Calculated results with some random noise added

{"formula": "bixbyite In2O3", "sg": "Ia-3", "case": "vacant In site directly beside one W atom in place of a host In atom", "xc": "approximate HSE06", "neutral-state association energy [eV]": 4.7}
{"formula": "α-Al2O3", "sg": "R-3c", "case": "complex of Ge at a site normally held by Al and C on the O sublattice at nearest-neighbour separation", "xc": "approximate HSE06", "remark": "C_O–Ge_Al(+4) may not be converged; the host may rearrange around C_O–Ge_Al(+4)", "defect-pair binding energy for C_O(+3) + Ge_Al(+1) → C_O–Ge_Al(+4) [eV]": -0.95}
{"formula": "zinc-blende SiGe", "sg": "F-43m", "case": "Ge vacancy next to a vacant Si site, an ordered alloy", "xc": "approximate HSE06", "remark": "v_Ge–v_Si can rearrange into a lower defect; v_Ge(-1) can rearrange into a lower defect", "pair binding energy for a Fermi level at mid-gap [eV]": 2.15}
{"formula": "zinc-blende GaP", "case": "interstitial Ru carrying total charge +2", "xc": "approximate HSE06", "remark": "At the highest saddle the closed shell isn't the lowest electronic state; If the spin changes on the way, to 2 unpaired electrons, the barrier in r2SCAN in the smaller cell could be as low as 1.57 eV", "rate-limiting migration barrier (in all three dimensions) [eV]": 1.86}
{"formula": "wurtzite AlN", "case": "S on the N sublattice as a nearest neighbour of Sc occupying one Al site", "xc": "approximate HSE06", "charge-conserving binding energy for S_N(+1) + Sc_Al(0) → S_N–Sc_Al(+1) [eV]": 0.17}
{"formula": "diamond", "case": "substitutional Be on the C site as a nearest neighbour of the Al-on-C substitution", "xc": "approximate HSE06", "binding energy of the -1 complex [eV]": 4.54}
{"formula": "monoclinic ZrO2", "case": "C atom occupying an O site next to a Ge atom occupying a Zr site", "xc": "approximate HSE06", "remark": "the host may rearrange around C_O–Ge_Zr(+6); C_O–Ge_Zr(+6) may not be converged; C_O(+6) may not be converged", "binding energy of the +6 complex [eV]": 1.67}
{"formula": "HfO2", "sg": "Pca21", "case": "F on O's site next to Sr on Hf's site", "xc": "approximate HSE06", "binding energy (positive if they attract) (F_O(-1) + Sr_Hf(-2) → F_O–Sr_Hf(-3)) [eV]": 0.57}
{"formula": "HfZrO4", "sg": "Pc", "case": "complex of substitutional F on the O sublattice and N in place of one O atom, an ordered alloy", "xc": "approximate HSE06", "energy lowering upon pairing, F_O(0) + N_O(-1) → F_O–N_O(-1) [eV]": 0.66}
{"formula": "zircon-type ZrSiO4", "case": "hydrogen atom at an interstitial site beside a missing zirconium atom", "xc": "approximate HSE06", "remark": "v_Zr(-4) may not be converged", "binding energy (positive if they attract) (v_Zr(-4) + H_i(+1) → v_Zr–H_i(-3)) [eV]": 3.33}
{"formula": "alpha-GaN", "case": "C on the Ga site paired with a missing Ga atom", "xc": "approximate HSE06", "ε(+1/0) − E_V [eV]": 1}
{"formula": "beta-Ga2O3", "case": "substitutional Si on the Ga site and the Ge_Ga substitutional defect side by side", "xc": "approximate HSE06", "remark": "at or just beyond a band edge in HSE06", "transition level above valence band (+2/0) [eV]": 3.89}
{"formula": "zinc-blende GaAs", "case": "complex of a B atom occupying a Ga site and S substituting for As", "xc": "approximate HSE06", "binding energy (positive if they attract) (B_Ga(0) + S_As(+1) → B_Ga–S_As(+1)) [eV]": -0.52}
{"formula": "4H-SiC", "sg": "P63mc", "case": "carbon on the silicon site paired with silicon on the carbon site", "xc": "approximate HSE06", "equilibrium binding energy at the conduction band's bottom [eV]": 2.02}
{"formula": "α-quartz SiO2", "case": "interstitial H in the +1 charge state", "xc": "approximate HSE06", "diffusion barrier (along [0 0 1]) [eV]": 0.58}
{"formula": "cubic Y2O3", "case": "Al_Y-Hf_Y complex", "xc": "approximate HSE06", "(0/-1) level measured from the valence band maximum [eV]": 5.43}
{"formula": "Si2N2O", "sg": "Cmc21", "case": "Hf migration by the interstitial mechanism, orthorhombic, charge +2, unpaired electrons: 2", "xc": "approximate HSE06", "long-range migration barrier (along [0 0 1]) [eV]": 1.18}
{"formula": "molybdenite (MoS2)", "sg": "P63/mmc", "case": "Re on the Mo site", "xc": "approximate HSE06", "remark": "the donor level of Re_Mo is probably too deep", "+1/0 level relative to the VBM [eV]": 0.85}
{"formula": "litharge-type SnO", "case": "K substituting for Sn beside Ga in place of one Sn atom", "xc": "approximate HSE06", "binding energy of the complex formed via Ga_Sn(+1) + K_Sn(-1) → Ga_Sn–K_Sn(0) [eV]": 0.6}
{"formula": "rutile TiO2", "sg": "P42/mnm", "case": "Nb at a site normally held by Ti and Mg at a site normally held by Ti side by side", "xc": "approximate HSE06", "remark": "sensitive to the host's soft mode; the host may rearrange around Mg_Ti–Nb_Ti(+1)", "(+1/-1) level measured from the valence band maximum [eV]": 0.46}
{"formula": "Si3N4", "case": "B(i)^+1, β-phase", "xc": "approximate r2SCAN", "energy barrier for diffusion (excluding formation) (along [0 0 1]) [eV]": 0.8}
{"formula": "HfSiO4", "sg": "I41/amd", "case": "La on Hf's site next to P on Si's site", "xc": "approximate HSE06", "binding energy (Fermi level at mid-gap) [eV]": 0.83}
{"formula": "Nb", "case": "Sn substituting Nb and migrating via a Nb vacancy, bcc", "xc": "approximate r2SCAN", "migration barrier (in all three dimensions) [eV]": 0.98}
{"formula": "zinc-blende InP", "case": "S on P's site next to S on P's site", "xc": "approximate HSE06", "binding energy for S_P(+1) + S_P(+1) → S_P–S_P(+2) [eV]": 0.02}